# Learned estimates of DFT results for real and hypothetical materials

With ML-PBEsol+U, we obtain for tetragonal yttrium copper platinum oxide Y2CuPtO6 (P-42m, No. 111) (remark: without LO-TO splitting) a maximum zone-center phonon frequency (no LO-TO splitting) of 643 cm-1.
With ML-r2SCAN, we obtain for trigonal Te2Pb6SeS2O (P3m1, No. 156) (remark: without LO-TO splitting) a maximum zone-center phonon frequency (no LO-TO splitting) of 309 cm-1.